These calculated values have been blurred a little, so none is exact

diamond-cubic Ge, first-neighbour pair formed by C substituting for Ge and the P-on-Ge substitution | approximate HSE06 | binding energy (positive if they attract) (Fermi level at the conduction band's bottom) -0.07 eV
α-Al2O3, nearest-neighbor pair of an O vacancy and Ca on the Al site | approximate HSE06 (remark: at or just beyond a band edge in HSE06) | transition level above valence band (-1/-2) 8.05 eV
zinc-blende GaAs (F-43m), complex of substitutional arsenic on the gallium sublattice and tellurium on the arsenic site | approximate HSE06 | fixed-charge binding energy for As_Ga(0) + Te_As(+1) + e⁻ → As_Ga–Te_As(0) 0.74 eV
HfZrO4 (Pc), Al atom occupying a Hf site paired with a Si_Hf substitution, an ordered alloy | approximate HSE06 | binding energy for Al_Hf(-1) + Si_Hf(0) → Al_Hf–Si_Hf(-1) 0.54 eV
MgO (Fm-3m), interstitial B diffusion, rock-salt, charge +3 | approximate r2SCAN | energy barrier for diffusion (excluding formation) (in all three dimensions) 2.5 eV
monoclinic HfO2, Nb at a site normally held by Hf as a nearest neighbour of a vacant Hf site | approximate HSE06 (remark: the host may rearrange around Nb_Hf–v_Hf(+1); Nb_Hf–v_Hf can rearrange into a lower defect) | E(+1/-3) − E_VBM 1.7 eV
rhombohedral LaAlO3 (R-3c), nearest-neighbour pair of F occupying one O site and an empty Al lattice site | approximate HSE06 (remark: the host may rearrange around F_O–v_Al(+1)) | binding energy of the +1 complex 1.04 eV
In0.5Ga0.5As, with In and Ga in alternate (001) planes (the real alloy is mostly random), Si_Ga substitution next to Si in place of one In atom | approximate HSE06 (remark: Si_Ga–Si_In(+2) can rearrange into a lower defect) | charge-conserving binding energy for Si_Ga(+1) + Si_In(+1) → Si_Ga–Si_In(+2) -0.02 eV
monoclinic ZrO2, Y_Zr-Y_Zr pair | approximate HSE06 | location of ε(0/-2) above the valence band edge 1.36 eV
wurtzite AlN, complex of a Zn atom occupying an Al site and a V_N vacancy | approximate HSE06 | neutral complex dissociation energy 4.85 eV
BN (P63/mmc), O_N bound to a nearest-neighbour N vacancy in the +2 charge state, hexagonal | approximate r2SCAN (remark: The guest and the vacancy have formal charges of one sign, so they may repel, and be kept together only by the definition; At the highest saddle the closed shell isn't the lowest electronic state) | migration barrier (within the (0 0 1) plane) 5.52 eV
silicon, nearest-neighbor pair of Sb replacing a Si atom and N substituting for Si | approximate HSE06 | charge-conserving binding energy for N_Si(-1) + Sb_Si(+1) → N_Si–Sb_Si(0) 1.24 eV
C-type Y2O3, first-neighbour pair formed by the Al-on-Y substitution and the F_O substitutional defect | approximate HSE06 | 0/-1 charge-state transition energy above the VBM 4.84 eV
SiC (F-43m), interstitial cobalt diffusion, 3C, charge +1, unpaired electrons: 2 | approximate r2SCAN | hopping barrier for long-range diffusion (in all three dimensions) 2.41 eV
hafnon, HfSiO4, La on Hf's site next to a vacancy of O | approximate HSE06 | association energy for La_Hf(-1) + v_O(-2) → La_Hf–v_O(-3) -0.27 eV
SiGe, ordered as zinc blende (the real alloy is random), P_Ge-P_Si pair | approximate HSE06 (remark: P_Ge–P_Si can rearrange into a lower defect) | transition level above valence band (+1/0) 0.51 eV
bulk 2H-WS2, nitrogen at a sulfur site | approximate HSE06 | 0/-1 thermodynamic level (from VBM) -0.22 eV
wurtzite ZnO, V_O-V_O pair | approximate HSE06 | complex binding energy, v_O(0) + v_O(0) → v_O–v_O(0) 0.04 eV
BeO (P63mc), F hopping via vacancies, wurtzite, on O's site, paired with a vacancy of O, charge +1 | approximate r2SCAN (remark: At the highest saddle the closed shell isn't the lowest electronic state) | kinetic barrier to long-range diffusion (within the (0 0 1) plane) 4.9 eV
diamond, nearest-neighbor pair of S substituting for C and a P_C substitution | approximate HSE06 | binding energy, neutral complex from neutral partners 0.21 eV
LiTaO3 (R3c), interstitial Cu [+2], rhombohedral, unpaired electrons: 1 | approximate r2SCAN | long-range migration barrier (within the (0 0 1) plane) 1.02 eV
rutile SnO2, substitutional Ta on the Sn site immediately neighbouring Ga occupying one Sn site | approximate HSE06 | binding energy (positive if they attract) (Fermi level at mid-gap) 0.51 eV
Si2N2O (Cmc21), N occupying one O site paired with N on the O sublattice at nearest-neighbour distance | approximate HSE06 | binding energy of the pair in charge state +2 2.29 eV
bixbyite In2O3, F on O's site next to N on O's site | approximate HSE06 | position of the +2/+1 level above the VBM 0.92 eV
SiO2 (P3221), Zr interstitial, q = +2, α-quartz, unpaired electrons: 2 | approximate r2SCAN | migration barrier (along [0 0 1]) 0.2 eV
anatase TiO2, Al_Ti-H_i pair | approximate HSE06 | binding energy (positive if they attract) (Al_Ti(0) + H_i(+1) → Al_Ti–H_i(+1)) -0.34 eV
GaP (F-43m), Hf_i(+4), zinc-blende | approximate r2SCAN | hopping barrier for long-range diffusion (in all three dimensions) 1.97 eV
zinc-blende InP (F-43m), P on In's site next to Se on P's site | approximate HSE06 | (+2/+1) level measured from the valence band maximum -0.07 eV
ZrSiO4 (I41/amd), N at an O site beside N at an O site | approximate HSE06 | binding energy evaluated at the host's own trapped electron's level -0.4 eV
α-GaN, In on Ga's site next to Li on Ga's site | approximate HSE06 | energy released by the reaction In_Ga(0) + Li_Ga(+1) → In_Ga–Li_Ga(+1) -0.21 eV